Estimates for ideal, clean interfaces

niobium arsenide (101) [I41md]/cesium fluoride (100) [Fm-3m] | estimated r2SCAN+rVV10 (remark: this method failed a lab check: work of separation) | work of separation: 0.31 J/m²
I41/amd Sn(110) on F-43m CuI(110) | estimated r2SCAN+rVV10 (remark: this method failed a lab check: work of separation) | work of separation: 0.54 J/m²
Ti2AlC(0001) [P63/mmc]/niobium diboride (10-11) [P6/mmm] | estimated r2SCAN+rVV10 | work of separation: 4.47 J/m²
Fd-3m LuIr2(100) on I4/mmm Sr2TiO4(001) | estimated r2SCAN+rVV10 (remark: this method failed a lab check: work of separation) | work of separation: 1.71 J/m²
YCu5(10-10) [P6/mmm]/sodium fluoride (100) [Fm-3m] | estimated r2SCAN+rVV10 (remark: this method failed a lab check: work of separation) | work of separation: 0.68 J/m²
molybdenum dioxide (10-1) [P21/c]/HgIn(01-12) [R-3m] | estimated r2SCAN+rVV10 | work of separation: 0.9 J/m²
Fm-3m RbF(100) on Fd-3m MgAl2O4(100) | estimated r2SCAN+rVV10 | work of separation: 1.29 J/m²
Rb2CaH4(001) [I4/mmm]/gallium antimonide (100) [F-43m] | estimated r2SCAN+rVV10 | work of separation: 0.56 J/m²
copper(100) [Fm-3m]/ThCu2P2(0001) [P-3m1] | estimated r2SCAN+rVV10 (remark: this method failed a lab check: work of separation) | work of separation: 2.04 J/m²
BaNb4O6(001) [P4/mmm]/PtSn(10-10) [P63/mmc] | estimated r2SCAN+rVV10 | work of separation: 1.14 J/m²
TmMg(100) [Pm-3m]/yttrium disilicide (101) [I41/amd] | estimated r2SCAN+rVV10 | work of separation: 2.74 J/m²
dimolybdenum nitride (100) [I41/amd]/KYS2(10-14) [R-3m] | estimated r2SCAN+rVV10 (remark: this method failed a lab check: work of separation) | work of separation: 1 J/m²